crystal & space group & theory & ΔE_f [eV atom⁻¹] \\
\hline
Co3CuN & Pm-3m & ML-revTPSS & -0.02 \\